ML estimates for possibly hypothetical materials (not calculations)

With ML-r2SCAN, we obtain for Nd2WO6(31-1) (C2/c) (from the bulk band edges) (remark: 4f levels left out) an ionization energy of 6.6 eV.
Calculations on Mg3TeO6 (R-3) (at 300 K) with ML-r2SCAN yield an isotopically pure lattice thermal conductivity of 8 W/(m K).
Calculations on double-layer ZrI2 with ML-r2SCAN+rVV10 (remark: this method failed a lab check) yield a work of separation of 0.25 J/m².
With ML-r2SCAN, we obtain for Ca2Co4GaSi (P-4) a shear modulus of 39 GPa.
With ML-HSE06, we obtain for interstitial H in MgSnO3 (R3c) (remark: further charges may be stable) a transition level above valence band (+1/0) of 4.1 eV.
Calculations on Rb2Ni(SeO4)2·6H2O (P21/c) with ML-r2SCAN yield a predicted band gap of 3.7 eV.
Calculations on K3OsH7 (Fmm2) (temperature: 300) with ML-r2SCAN yield a mean lattice thermal conductivity with one isotope of each element at 300 K by the Boltzmann equation in r2SCAN of 1.9 W/(m K).
With ML-PBEsol, we obtain for the (133) surface of Hf6ScTe2 (Fmmm) a work function of 3.7 eV.
With an ML model of a dielectric-dependent hybrid + SOC, we obtain for the AgSbO3/K0.5Na0.5Nb0.5Sb0.5O3 interface (substrate: CaTiO3(001)) (remark: this method failed a lab check) a hole barrier from the first layer into the second of 1.3 eV.
With ML-r2SCAN, we obtain for RhGaAl4(001) (I41/amd) a work function of 4.2 eV.
Calculations on a cubic TiN (100) contact on tetragonal BaHfN2 (001) with ML-r2SCAN+rVV10 with HSE06 band edges (remark: this method failed a lab check) yield an electron barrier of 0.4 eV.
With ML-r2SCAN+rVV10, we obtain for anti-anatase-type Mo2N (100) covered by Al3Sc (111) (remark: this method failed a lab check) a work of separation of 3.0 J/m².
Calculations on BaGeAs2 (I-42d) with ML-HSE06 yield an electronic permittivity of 11.
Calculations on non-crystalline (Al2O3)0.407(SiO2)0.519(Y2O3)0.074 with ML-HSE06 (remark: a learned potential made the glass) yield a predicted gap with tail states of 5.6 eV.
With ML-HSE06, we obtain for LaCrSb3 (Pbcm) a predicted band gap of 0.0 eV.
Calculations on Mg3Ni7Ir14 (P3m1) with ML-r2SCAN yield a plasma frequency of 3.5 eV.
With ML-HSE06, we obtain for CuZnGaS3(110) (C2221) (from the bulk band edges) an ionization energy of 6.0 eV.
Calculations on the (101) surface of Mn4Fe12Co15Rh5 (Pbcm) with ML-r2SCAN yield a work function of 4.3 eV.
Calculations on a rhombohedral BaSiF6 (11-20)/monoclinic HfSe3 (001) stack with ML-r2SCAN+rVV10 with HSE06 band edges yield a valence offset (film less substrate) of -4.6 eV.
Calculations on double-layer AuBr with ML-r2SCAN+rVV10 (remark: this method failed a lab check) yield a work of separation of 0.25 J/m².
With ML-r2SCAN, we obtain for Y2Si5 (P1) a plasma frequency of 1.9 eV.
Calculations on MnCrNiAuO5 (Cm) with ML-r2SCAN+U yield a predicted band gap of 0.4 eV.
Calculations on K4CoMo4O15 (P-1) with ML-r2SCAN+U and HSE06 yield a static dielectric constant of 7.
With ML-r2SCAN+U, with HSE06's ε∞, we obtain for LiCoPO4 (Pnma) a static dielectric constant of 8.
Calculations on ordered Zr2.5Ti2.5Sb3 (P63/mcm) with ML-r2SCAN yield a bulk modulus of 119 GPa.
Calculations on Ta in Al at 450 K with ML-r2SCAN yield a free energy of segregation to grain boundaries of -0.3 eV.
Calculations on AlN (000-1) with a VH2 overlayer with ML-r2SCAN yield an interface energy of 1.6 J/m².
Calculations on olivine-type BeAl2O4 (101) covered by Rh (001) with ML-r2SCAN+rVV10 (remark: this method failed a lab check) yield a work of separation of 1.7 J/m².
With ML-r2SCAN+rVV10 with HSE06 band edges, we obtain for single-layer phosphorene in contact with In (001) (remark: this method failed a lab check) an electron barrier of 0.3 eV.
With ML-r2SCAN, we obtain for a neutral cobalt vacancy in NdNi4Co12 (Im-3) (Co-rich) a formation energy of 1.4 eV.
Calculations on BeAl2CdGeSe6 (P21/c) with ML-optB86b-vdW yield a formation energy of -0.7 eV per atom.
With ML-r2SCAN, we obtain for CeSn3As4 (R-3m) a formation energy of -0.4 eV per atom.